Surrogate-model predictions

ML-HSE06 predicts that interstitial Nb with charge +2 in Sc2O3 (Ia-3) (bixbyite) has a rate-limiting migration barrier of 2.35 eV.

ML-estimated HSE06 predicts that Cl occupying one C site adjacent to N at a site normally held by C in 4H-SiC (P63mc) has a binding energy of the neutral pair of 1.12 eV.

surrogate HSE06 gives interstitial iron diffusion in In2O3 (Ia-3) (bixbyite, charge +1) a long-range migration barrier of 0.63 eV.

ML-predicted HSE06 predicts that substitutional Ga on the Zr sublattice next to Mo at a Zr site in m-ZrO2 (remark: shallow levels aren't counted) has a (0/-1) level measured from the valence band maximum of 3.5 eV.

ML-HSE06 gives the Cl_O-Cu_i pair in theta-Al2O3 (C2/m) a binding energy of the pair in charge state +3 of -0.79 eV.

ML-predicted HSE06 gives a nearest-neighbor pair of a Hf_Ga substitution and substitutional silver on the indium sublattice in InGaZnO4 (P2/m) (an ordered alloy) a binding energy of the complex formed via Ag_In(0) + Hf_Ga(+1) → Ag_In–Hf_Ga(+1) of 0.19 eV.

estimated HSE06 predicts that a nearest-neighbor pair of W substituting for Ga and Cl on the O site in β-Ga2O3 (C2/m) has a fixed-charge binding energy (q = +2) of -0.58 eV.

surrogate HSE06 gives a single H interstitial as a nearest neighbour of Ga on the Zn sublattice in zinc-blende ZnS an energy lowering upon pairing, Ga_Zn(+1) + H_i(-1) → Ga_Zn–H_i(0) of 1.04 eV.

estimated HSE06 gives the nearest-neighbour configuration of a single Re atom replacing Ti and the Mg-on-Ti substitution in anatase TiO2 (remark: shallow levels aren't counted) a position of the +3/+1 level above the VBM of 0.84 eV.

ML-estimated HSE06 gives nickel substituting for gallium beside copper in place of one gallium atom in wurtzite GaN (remark: shallow levels aren't counted) a +1/0 thermodynamic level below the CBM of 3.05 eV.

ML-predicted r2SCAN predicts that migration of interstitial Sb in SnO (P4/nmm) (tetragonal, charge +1) has a long-range migration barrier of 0.74 eV.

ML-predicted HSE06 gives the Ga_Si-Se_O complex in low quartz (SiO2) (remark: shallow levels aren't counted) a ε(+3/+1) above the valence band maximum of 0.91 eV.

surrogate r2SCAN gives Re migration by the vacancy mechanism in C (Fd-3m) (diamond-cubic, on C's site, paired with a vacancy of C, charge 0) a migration barrier of 8.08 eV.

ML-HSE06 predicts that P on the Zr sublattice and one H atom in an interstitial position on neighbouring sites in HfZrO4 (Pc) (an ordered alloy) has a charge-conserving binding energy for P_Zr(+1) + H_i(+1) → P_Zr–H_i(+2) of 0.58 eV.

ML-HSE06 predicts that a nearest-neighbor pair of a Na atom at an interstitial site and interstitial N in diamond cubic Si (Fd-3m) (remark: shallow levels aren't counted) has a E_C − ε(+2/+1) of 1.08 eV.

surrogate HSE06 gives the Ni_i-Zn_i complex in wurtzite ZnO (remark: shallow levels aren't counted) a +2/+1 level relative to the VBM of 2.34 eV.

ML-predicted HSE06 gives N replacing an O atom next to substitutional P on the O sublattice in monoclinic HfO2 (P21/c) a Fermi-level-dependent binding energy at the conduction band's bottom of -0.17 eV.

surrogate HSE06 gives a gallium atom occupying a silicon site paired with selenium substituting for nitrogen in orthorhombic Si2N2O a binding energy (positive if they attract) (Ga_Si(-1) + Se_N(-1) → Ga_Si–Se_N(-2)) of -0.38 eV.

surrogate r2SCAN gives Cl_As + V_As complex in charge state +3 in GaAs (F-43m) (zinc-blende) a long-range migration barrier of 2.36 eV.

ML-predicted HSE06 predicts that selenium replacing an oxygen atom next to a vacancy on the lanthanum site in hexagonal La2O3 (remark: shallow levels aren't counted) has a transition level below conduction band (+3/+1) of 3.71 eV.

ML-predicted HSE06 predicts that Sb on Ge's site next to interstitial Ni in α-quartz GeO2 (P3121) has a binding energy of the pair in charge state -1 of 0.75 eV.

ML-HSE06 predicts that Si substituting for N in the first coordination shell of C substituting for N in wurtzite AlN has a charge-neutral pair binding energy of 2.13 eV.

surrogate HSE06 predicts that a complex of an extra, interstitial Fe atom and interstitial Na in zinc-blende GaSb (F-43m) has an energy lowering upon pairing, Fe_i(0) + Na_i(+1) → Fe_i–Na_i(+1) of 0.13 eV.

ML-estimated HSE06 gives interstitial Ta diffusion in LaAlO3 (R-3c) (rhombohedral, charge +2) a migration barrier of 1.84 eV.